Learned estimates of DFT results (not first-principles results).

[ML-r2SCAN] BaF₂Ge₂O₇Y₂ [Imm2]: cohesive energy = 5.95 eV/atom